Estimated by a model fitted to DFT

{"compound": "wurtzite gallium nitride", "space_group": "P6₃mc, hexagonal", "system": "yttrium dopant on a gallium site adjacent to sodium in an interstitial position", "method": "ML-DFT-HSE06", "complex binding energy for EF at the VBM (energy released on pairing) [eV]": 0.12}
{"compound": "polar orthorhombic hafnium oxide", "space_group": "Pca2₁, orthorhombic", "system": "titanium dopant on a hafnium site adjacent to manganese in an interstitial position", "method": "estimated DFT-HSE06", "complex binding energy for neutral defects (energy released on pairing) [eV]": 0.78}
{"compound": "theta-alumina", "system": "indium dopant on an aluminum site adjacent to nitrogen in an interstitial position", "method": "ML-estimated DFT-HSE06", "complex binding energy for In(Al)× + Nᵢ•• → (In(Al)-Nᵢ)•• (energy released on pairing) [eV]": -0.04}
{"compound": "4H-silicon carbide", "system": "germanium dopant on a silicon site adjacent to a zinc dopant on a carbon site", "method": "ML-DFT-HSE06", "complex binding energy for Ge(Si)× + Zn(C)× → (Ge(Si)-Zn(C))× (energy released on pairing) [eV]": 0.19}
{"compound": "w-aluminum nitride", "system": "arsenic dopant on a nitrogen site adjacent to chromium in an interstitial position", "method": "ML-estimated DFT-HSE06", "complex binding energy for neutral defects (energy released on pairing) [eV]": 0.54}